We used a machine-learned model to estimate what the named method would give for every value below; these are not calculations or measurements. Some random noise has been added.

The capture energy (drop in energy on adding one neutral interstitial to the neutral cluster) that surrogate HSE06 assigns to interstitial N added to the vacancy-dopant cluster In2V in silicon is 3.63 eV.
We report the surrogate HSE06 neutral-interstitial binding energy for an extra Au atom between lattice sites added to the vacancy-dopant cluster Be2V in silicon as about 4.68 eV.
For an extra Fe atom between lattice sites added to the Se4V cluster in germanium (remark: all defects neutral), we find the surrogate HSE06 binding energy of the added interstitial to be 1.2 eV.
Estimated interstitial trapping energy for the dopant-decorated vacancy S4V in silicon after capturing a single Ag interstitial (remark: all defects neutral) (surrogate HSE06): 1.7 eV.
We consider a pair of adjacent defects in germanium comprising the Mn_i defect and H occupying one Ge site, for which the surrogate HSE06 binding energy (drop in energy from two distant neutral defects to one neutral pair) is 3.4 eV.
For one Mn atom in an interstitial position trapped by the vacancy-dopant cluster SnV in Si, the incremental binding energy (separate cluster and interstitial minus the combined complex, all neutral) at the surrogate HSE06 level of theory is about 2.74 eV.
System: Cu at an interstitial site immediately neighbouring Mn at a site normally held by Ge in SiGe (F-43m); functional: surrogate HSE06; defect-pair binding energy (all species neutral, positive for attraction): 1.8 eV.
For Ca occupying one Ge site next to Hf at a site normally held by Si in SiGe, ordered as zinc blende (the real alloy is random), the surrogate HSE06 association energy (energy released on pairing, with all species neutral) is 2.43 eV.
The surrogate HSE06 result for the binding energy (drop in energy from two distant neutral defects to one neutral pair) of Nb occupying one Si site directly beside H on the Ge sublattice in SiGe is 2.70 eV.
